ML estimates for real and hypothetical materials (not calculations):

formula; space group; functional; C44 [GPa]
CeMgPa2O8; I-4m2; ML-r²SCAN+rVV10 and r²SCAN; 53.9
AuBO2; C2/c; ML-r²SCAN+rVV10; 18.9
Ni2Y3Sb(PO4)6; P1; ML-r²SCAN+U; 53.1
LaMg5In6; Immm; ML-r2SCAN; 22.4
SrLa2NiO5; Immm; ML-r²SCAN+U; 40.7
Ca5N2S2; P21/c; ML-r²SCAN+rVV10; 38.6
Ti2Ta2ZrO4S2; P1; ML-r2SCAN; 87.3
La2YAg3S6; Pnma; ML-r2SCAN; 22.9
Cr8Co16Si3Ge6; P63/mmc; ML-r2SCAN; 94.2
SrIn6FeSi2Ni3; I-4m2; ML-r2SCAN; 40.7
Al2Si2O7; C2/m; ML-r2SCAN; 111.4
AgMn2Se4; P2/m; ML-r2SCAN; 14.0
Rb2TiF6; P63mc; ML-r2SCAN; 12.1
Li3GeF7; Cm; ML-r2SCAN; 26.1
ordered SrZr0.5Ti0.5O3; Cmce; ML-r2SCAN; 90.6
BaVSb2Cl4F9; P-1; ML-r²SCAN+rVV10; 14.8